Estimated by a model fitted to DFT

Crystal	Symmetry	Case	Method	Pairing energy for Fermi level at the conduction band minimum (positive means attraction) [eV]
monoclinic ordered Hf0.5Zr0.5O2	Pc	Sc_Zr-O_i associate, ordered alloy	ML-predicted HSE06	-0.04